Surrogate-model predictions

## 3C-SiC [F-43m], vacancy of C next to interstitial K
ML-estimated DFT-HSE06 results
remark: shallow levels aren't counted
E_c − ε(1+/2+): 1.03 eV